Machine-learning estimates, not calculations

crystal	functional	remark	work of separation [J/m^2]
La2Hf2O7(110)/KLaO2(10-14) interface	ML-predicted r2SCAN+rVV10	-	1
YbSi2(10-11)/GaAs(110) interface	ML-predicted r2SCAN+rVV10	this method failed a lab check: work of separation	1.2
SmRh(110)/TiAlN2(110) [rock salt (100)] interface	ML-predicted r2SCAN+rVV10	-	2
P21/m Nb2Se3(10-1) on P63/mmc Co(10-10)	ML-predicted r2SCAN+rVV10	-	1.5
YIr2(111)/YAlO3(110) interface	ML-predicted r2SCAN+rVV10	this method failed a lab check: work of separation	2.2
Zn(0001)/GaAs(111)B interface	ML-predicted r2SCAN+rVV10	this method failed a lab check: work of separation	1.3
tetragonal BaTiO3(110)/PtO2(010) interface	ML-predicted r2SCAN+rVV10	-	1.7
NbP(103)/ScRh3(110) interface	ML-predicted r2SCAN+rVV10	-	4.1
Be(0001) on Pt-ended PtCoO2(0001) (delafossite structure)	ML-predicted r2SCAN+rVV10	this method has passed no lab check, and failed one on pairs that react	6.2
TbPO4(100)/t-HfO2(101) interface	ML-predicted r2SCAN+rVV10	-	1.6
I4/mcm Hf2Ge(101) on P63/mmc InGaO3(10-10)	ML-predicted r2SCAN+rVV10	this method failed a lab check: work of separation	2.6
YSi(010)/SrS2(112) interface	ML-predicted r2SCAN+rVV10	this method failed a lab check: work of separation	1.7
Ag2F(10-10)/Ni2Ge(100) interface	ML-predicted r2SCAN+rVV10	-	1.7
LaZn5(11-21)/Ca2SnO4(010) interface	ML-predicted r2SCAN+rVV10	this method failed a lab check: work of separation	2
Ag(001) on Ca-ended CaZrO3(010) (orthorhombic perovskite structure)	ML-predicted r2SCAN+rVV10	this method failed a lab check: a work of adhesion's change between two substrates	0.8
Ru(0001)/LaCuOSe(101) interface	ML-predicted r2SCAN+rVV10	this method failed a lab check: work of separation	2